Neural-network predictions for possibly hypothetical materials (not first-principles results):

[ML-DFT-HSE06] trigonal La2Se (No. 164): predicted electronic band gap = 0.00 eV
[ML-DFT-HSE06] triclinic Ba5F21InMo4O8 (No. 1): predicted electronic band gap = 4.87 eV
[ML-HSEsol] monoclinic InMg9Se12Zn2 (No. 8): predicted electronic band gap = 1.05 eV
[ML-DFT-HSE06] triclinic CrNi12P23 (No. 1): predicted electronic band gap = 0.00 eV
[ML-DFT-HSE06] orthorhombic BaCa2H6 (No. 71): predicted electronic band gap = 2.74 eV
[ML-DFT-HSE06] Zn3UN4 (P2/c): predicted electronic band gap = 2.31 eV
[ML-DFT-HSE06] PdSnP3 (Pnma): predicted electronic band gap = 0.00 eV
[ML-DFT-HSE06] cubic MoSi64 (No. 215): predicted electronic band gap = 0.84 eV
[ML-DFT-HSE06] triclinic Cl4I6S10Ta5 (No. 2): predicted electronic band gap = 1.79 eV
[ML-DFT-HSE06] cubic AgCs2EuF6 (No. 225): predicted electronic band gap = 2.96 eV
[ML-evGW0] MgInGaSe4 (I-4): predicted electronic band gap = 3.21 eV
[ML-DFT-HSE06] orthorhombic F32Hg7MgRb16 (No. 47): predicted electronic band gap = 3.62 eV
[ML-DFT-HSE06] monoclinic P2S6Sn (No. 5): predicted electronic band gap = 2.12 eV
[ML-DFT-HSE06] Sr2Ca(LaO3)2 (C2/c): predicted electronic band gap = 4.86 eV
[ML-DFT-HSE06] tetragonal AsSe2 (No. 84): predicted electronic band gap = 1.68 eV
[ML-DFT-HSE06] cubic Ca2MoO4 (No. 227): predicted electronic band gap = 2.28 eV
[ML-DFT-HSE06] monoclinic CoNbO7Sr3 (No. 8): predicted electronic band gap = 1.76 eV
[ML-HSE06+D3] MgGeS (R3m): predicted electronic band gap = 0.68 eV
[ML-DFT-HSE06] monoclinic Br5Fr3Na2 (No. 12): predicted electronic band gap = 4.89 eV
[ML-DFT-HSE06] orthorhombic C8Cu2Hf9O3 (No. 25): predicted electronic band gap = 0.00 eV
[ML-DFT-HSE06] Be3Ge3Te3IrRu (P21/c): predicted electronic band gap = 0.87 eV
[ML-DFT-HSE06] AlCrBiO6 (P-31c): predicted electronic band gap = 0.65 eV
[ML-DFT-HSE06] tetragonal Ba4CuZn (No. 123): predicted electronic band gap = 0.00 eV
[ML-DFT-HSE06] orthorhombic In2N2Y (No. 63): predicted electronic band gap = 0.00 eV
[ML-DFT-HSE06] triclinic C2H2CuN3 (No. 2): predicted electronic band gap = 3.69 eV
[ML-DD-r2SCANH with spin-orbit coupling] monoclinic As8S3Te9 (No. 9): predicted electronic band gap = 0.63 eV
[ML-DFT-HSE06] trigonal IrMnO6Sc (No. 163): predicted electronic band gap = 0.10 eV
[ML-DFT-HSE06] RaCaCuF6 (P-31c): predicted electronic band gap = 4.35 eV
[ML-DFT-HSE06] trigonal Al15GaN16 (No. 156): predicted electronic band gap = 5.32 eV
[ML-DFT-HSE06] monoclinic KLaSe3Sn (No. 11): predicted electronic band gap = 1.67 eV
[ML-DFT-HSE06] orthorhombic Ca2GaInSe5 (No. 36): predicted electronic band gap = 2.07 eV
[ML-DFT-HSE06] monoclinic Ga2Li2S3Te (No. 5): predicted electronic band gap = 3.41 eV